Surrogate-model predictions

Calculations on a P63/mmc Be(10-11)/Pbcn W2C(111) stack with ML-predicted r2SCAN+rVV10 yield an interfacial work of separation of 4.06 J/m2. With ML-predicted r2SCAN+rVV10, we obtain for tungsten carbide-type TaN(10−10) covered by Cu(111) (remark: this method has passed no lab check, and failed one on pairs that react) an interfacial work of separation of 1.94 J/m2. Calculations on a Fm-3m PrH2(111)/Fm-3m Al(111) stack with ML-predicted r2SCAN+rVV10 yield an interfacial work of separation of 1.38 J/m2. With ML-predicted r2SCAN+rVV10, we obtain for P63/mmc MnSb(10-10) on I-42d CuInSe2(101) (remark: this method failed a lab check: work of separation) an interfacial work of separation of 0.86 J/m2. Calculations on a Fm-3m AcH2(110)/P-3m1 Ag2F(01-11) stack with ML-predicted r2SCAN+rVV10 yield an interfacial work of separation of 2.94 J/m2. With ML-predicted r2SCAN+rVV10, we obtain for rutile-type SiO2(100) covered by Ag(001) (remark: this method failed a lab check: a work of adhesion's change between two substrates) an interfacial work of separation of 0.47 J/m2. Calculations on a Pnma NiSi(111)/Pm-3m TmMg(110) stack with ML-predicted r2SCAN+rVV10 yield an interfacial work of separation of 3.37 J/m2. Calculations on a Pbam Y4C5(010)/Fm-3m BaF2(111) stack with ML-predicted r2SCAN+rVV10 (remark: this method failed a lab check: work of separation) yield an interfacial work of separation of 1.05 J/m2. Calculations on a P63/mmc Ti(10-10)/R3c LiNbO3(11-20) stack with ML-predicted r2SCAN+rVV10 (remark: this method failed a lab check: work of separation) yield an interfacial work of separation of 3.81 J/m2. Calculations on Fd-3m LuRh2(110) on Fd-3m Bi2Ir2O7(110) with ML-predicted r2SCAN+rVV10 yield an interfacial work of separation of 3.91 J/m2. With ML-predicted r2SCAN+rVV10, we obtain for PbF2(110) covered by Be(0001) (remark: this method failed a lab check: a work of adhesion's change between two substrates) an interfacial work of separation of 0.42 J/m2. Calculations on a P-6m2 WN(10-12)/Fm-3m CsF(100) stack with ML-predicted r2SCAN+rVV10 (remark: this method failed a lab check: work of separation) yield an interfacial work of separation of 0.96 J/m2. With ML-predicted r2SCAN+rVV10, we obtain for a Cmce Ga(001)/P-6m2 MoP(0001) stack an interfacial work of separation of 3.97 J/m2. With ML-predicted r2SCAN+rVV10, we obtain for Fm-3m LaMg3(110) on P-4m2 Si3Ge(110) [diamond structure (100)] (remark: this method failed a lab check: work of separation) an interfacial work of separation of 2.4 J/m2. With ML-predicted r2SCAN+rVV10, we obtain for Cmcm VB(010) on Fd-3m Ge(111) (remark: this method failed a lab check: work of separation) an interfacial work of separation of 2.96 J/m2. With ML-predicted r2SCAN+rVV10, we obtain for a P-31m PbSb2O6(11-20)/Pm-3m LaAlO3(110) stack an interfacial work of separation of 2.4 J/m2. Calculations on an I4/mcm Cr5B3(112)/Pm-3m TiTc(100) stack with ML-predicted r2SCAN+rVV10 yield an interfacial work of separation of 5.74 J/m2. With ML-predicted r2SCAN+rVV10, we obtain for an I4/mmm ZrAl3(001)/Fddd TiSi2(010) stack an interfacial work of separation of 2.69 J/m2. With ML-predicted r2SCAN+rVV10, we obtain for an Im-3m Mo(100)/I-43d Bi4Si3O12(100) stack (remark: this method failed a lab check: work of separation) an interfacial work of separation of 2.33 J/m2. With ML-predicted r2SCAN+rVV10, we obtain for Pa-3 RuTe2(111) on R-3m Bi2Te3(0001) an interfacial work of separation of 0.41 J/m2. Calculations on I-4 Ti3Ge(110) on P-31m Ta2N(10-10) with ML-predicted r2SCAN+rVV10 yield an interfacial work of separation of 4.73 J/m2. With ML-predicted r2SCAN+rVV10, we obtain for a Fm-3m Pb(111)/P63/mmc YSF(0001) stack (remark: this method failed a lab check: work of separation) an interfacial work of separation of 0.38 J/m2. Calculations on Sc2Si2O7(110) covered by Y(0001) with ML-predicted r2SCAN+rVV10 (remark: this method failed a lab check: a work of adhesion's change between two substrates) yield an interfacial work of separation of 1.6 J/m2. Calculations on a Pm-3m ErMg(100)/Cc Ga2Se3(010) stack with ML-predicted r2SCAN+rVV10 (remark: this method failed a lab check: work of separation) yield an interfacial work of separation of 2.54 J/m2.